In place of calculations or measurements, all entries below give a machine-learned model's estimate of what the named method would yield. Some random noise has been added.

Q: What is the estimated HSE06 association energy (energy released on pairing, with all species neutral) for Co occupying one Ga site with an empty O lattice site as its nearest neighbour in InGaZnO4 (P2/m)? A: 0.54 eV.
Estimated HSE06 puts the binding energy (cost of moving the two defects far apart, all species neutral) for an empty Ti lattice site paired with Ag substituting for Ti at nearest-neighbour distance in TiO2 (P42/mnm) at -0.5 eV.
For a single Al interstitial bound to the vacancy-centred N2V cluster in germanium, the capture energy (drop in energy on adding one neutral interstitial to the neutral cluster) at the estimated HSE06 level of theory is 4.8 eV.
The estimated r2SCAN prediction for the interface segregation energy of interstitial C at the interface that Si(111) forms with Y (remark: an idealized interface) is about -4.0 eV.
For a system consisting of a film of Pt(001) on C54-type TiSi2(001) with 1/2 ML of Ti at the interface (remark: this method has passed no lab check, and failed one on pairs that react), the estimated r2SCAN+rVV10 work of separation is 3.9 J/m2.
Our estimated r2SCAN+rVV10 estimate of the film-substrate work of separation (including relaxation, with the impurity remaining on the surface where it is more stable) for Zn(0001)/TiSi2(001) (C49 structure) with 0.17 ML of Cl between film and substrate (remark: this method has passed no lab check, and failed one on pairs that react) is 0.9 J/m².
Note that the estimated HSE06 defect binding energy (pair and separate parts all uncharged, positive means bound) for a pair of adjacent defects in Ge (Fd-3m) comprising substitutional Se and one Cd atom in place of a host Ge atom is 2.2 eV.
The entry for interstitial Ta next to the Ta-on-Si substitution in silicon records the estimated HSE06 binding energy (cost of moving the two defects far apart, all species neutral) as 1.9 eV.
In the case of monoclinic HfO2 containing Li on the Hf sublattice and the Mo interstitial as nearest neighbours, the association energy (energy released on pairing, with all species neutral) from estimated HSE06 is about 8.4 eV.
The entry for the Ag(001)/BeAl2O4(100) (olivine structure) boundary decorated with 3.1e14 atoms/cm² of S (remark: not checked against measurements) records the estimated r2SCAN work of separation as 1.0 J/m².
The value we adopt for the estimated r2SCAN segregation energy of substitutional Sb at the In/Ge(111) interface (remark: an idealized interface) is -1.2 eV.
